Machine-learning estimates, not calculations

1. film of Sc (0001) on SrMoO₃ (110) (cubic perovskite type): surrogate r2SCAN+rVV10 (remark: this method has passed no lab check, and failed one on pairs that react) work of separation (WoS) 3.3 J/m^2
2. Ni(111) on TiSi(110) (FeB structure): surrogate r2SCAN+rVV10 (remark: this method has passed no lab check, and failed one on pairs that react) work of separation (WoS) 3.9 J/m^2
3. TiSi (210) deposited on TiGa₃ (101): surrogate r2SCAN+rVV10 work of interfacial separation 2.6 J/m^2
4. Hf₂S (0001) deposited on TiH₂ (101): surrogate r2SCAN+rVV10 work of interfacial separation 2.8 J/m^2